Estimates from a network trained on simulations

ML-r²SCAN+rVV10 on a learned potential's paths predicts that diffusion of interstitial Mg in rhombohedral Hg1 Mg1 Te2 in R3m, rhombohedral (ion charge: 2, path: the easiest) has a migration barrier of 0.6 eV.
ML-r2SCAN gives Hf2Ni3Ag in P-62m a bulk modulus of 164 GPa.